- MnNa3Br6 (#15): ML-r2SCAN+U+rVV10 electron effective mass m* 4.6 m0
- LaTlRb2Cl6 (#14): ML-r2SCAN+rVV10 electron effective mass m* 9.0 m0
- C20H31N8O11V3Zn2 (P1): ML-r2SCAN+rVV10 electron effective mass m* 19.3 m0
- NaAgFe2S4 (P21): ML-DFT-r2SCAN electron effective mass m* 6.1 m0
- ordered K0.5Li0.5HgTeBr5 (#11): ML-r2SCAN+rVV10 electron effective mass m* 1.21 m0
- Sc4CaS7 (#8): ML-DFT-r2SCAN electron effective mass m* 0.72 m0
- Cs3(CO3)Cl (P21): ML-r2SCAN+rVV10 electron effective mass m* 0.53 m0
- MnSb2O6 (P-31m): ML-r2SCAN+U electron effective mass m* 0.33 m0
- LiPO2F2 (#63): ML-r2SCAN+rVV10 electron effective mass m* 0.64 m0
- CdCaS2 (#166): ML-HSE06 with spin-orbit coupling where it matters, over all directions electron effective mass m* 0.34 m0
- SiHg2As3Br3 (#139): ML-r2SCAN+rVV10 electron effective mass m* 0.29 m0
- Co2Mg3O7 (#13): ML-DFT-r2SCAN electron effective mass m* 5.7 m0